Machine-learning estimates, not calculations

We ran ML-HSE06 hybrid DFT on migration of the Li_Al–V_Al pair in zinc-blende aluminum arsenide [F-43m] (q = -5) and found that its migration barrier is 1.69 eV.
When migration of the Mn_Al–V_Al pair in θ-alumina [C2/m] (q = -2) is calculated with estimated r2SCAN meta-GGA, the migration barrier is 2.79 eV.
We ran ML-estimated r2SCAN meta-GGA on Y_i migration in zinc-blende boron nitride [F-43m] (q = +3) and found that its migration barrier is 2.47 eV.
We ran ML-estimated r2SCAN meta-GGA on migration of the Ca_Zr–V_Zr pair in tetragonal zirconia [P4_2/nmc] (q = -6) and found that its migration barrier is 2.96 eV.
We ran ML-r2SCAN meta-GGA on Ta migration by the vacancy mechanism in BAs [F-43m] (zinc-blende, on B's site, paired with a vacancy of B, charge -1) and found that its migration barrier is 3.83 eV.
When Au migration by the interstitial mechanism in Si [Fd-3m] (diamond-cubic, charge -1) is calculated with surrogate HSE06 hybrid DFT, the migration barrier is 0.64 eV.
When migration of the In_C–V_C pair in 3C-silicon carbide [F-43m] (q = -1) is calculated with ML-estimated r2SCAN meta-GGA, the migration barrier is 6.04 eV.
We ran estimated r2SCAN meta-GGA on Au_i migration in anatase titanium dioxide [I4_1/amd] (q = -1) and found that its migration barrier is 1.01 eV.
We ran ML-estimated r2SCAN meta-GGA on F migration by the interstitial mechanism in CdTe [F-43m] (zinc-blende, charge -1) and found that its migration barrier is 0.93 eV.